Surrogate-model predictions for materials that may not exist (not simulated directly)

## Bi₆Ir₄Sr (#121)
ML-DFT (r2SCAN) results
650 nm reflectance: 48.8 %

## CuY₃S₃ (#123)
ML-DFT (r2SCAN) results
650 nm reflectance: 44.1 %

## YCu₅Pd₆ (#65)
ML-DFT (r2SCAN) results
650 nm reflectance: 59.2 %

## SrAg₄Mg (#12)
ML-DFT (r2SCAN) results
650 nm reflectance: 79.9 %